Approximate values from a learned model for materials that may not exist.

- AcGdNp2O8 (space group Cmc21): ML-r2SCAN hole mass 8.0 m_e
- orthorhombic La3TaSb2O12 (space group C2221): ML-r2SCAN electronic permittivity 4.19
- WRh3/AlGaN2 (000-1) Schottky junction: ML-r2SCAN interface energy 1.91 J/m²
- amorphous Ba18Ta27Te55: ML-r²SCAN+rVV10 (remark: a learned potential made the glass) formation energy -0.68 eV/atom
- orthorhombic CaIn2Se4 (space group Cccm): ML-r²SCAN+rVV10 (remark: without LO-TO splitting) top optical phonon 253 cm-1
- cubic CsAu (110) covered by cubic TiIr3 (110): ML-r²SCAN+rVV10 with HSE06 band edges (remark: this method failed a lab check) electron barrier -0.02 eV
- amorphous W51Hf35Cr14: ML-r2SCAN (remark: a learned potential made the glass) density 15.26 g/cm³
- hexagonal BaZn(BO3)F (space group P-6), Cl dopant on an O site: ML-r²SCAN with HSE06 band edges (remark: further charges may be stable) transition level above valence band (0/-1) 4.83 eV
- Ga3AsSe6 (space group Pm): ML-r²SCAN+rVV10 predicted band gap 1.38 eV
- cubic Na2KInCl6 (space group Fm-3m): ML-r²SCAN+rVV10 hole mass 4.4 m_e
- Pm-3m Ti3AlN(100) on P-6m2 WC(10-10): ML-r²SCAN+rVV10 (remark: this method failed a lab check) work of separation 5.10 J/m²
- rhombohedral Rb4MnF6 (space group R-3c): ML-HSE06 predicted band gap 4.51 eV
- amorphous Si53Al30Y17 oxynitride with 31% N: ML-HSE06 (remark: a learned potential made the glass) predicted gap with tail states 4.51 eV
- orthorhombic Sc4MnCo3C4 (space group Cmmm), (131) surface plane: ML-PBEsol work function 3.77 eV
- triclinic Rb4Ba3Sn2As7 (space group P1): ML-r²SCAN+rVV10 mean electron mass 1.39 m_e
- cubic SrZnO3 (space group Pm-3m), (110) surface plane: ML-r2SCAN surface energy 0.79 J/m2